Values estimated by a neural network for materials that may not exist (not calculations)

layered hexagonal MgMoN2, (10-10) facet, from the bulk band edges
functional: ML-HSE06 hybrid DFT
ionisation energy: 3.15 eV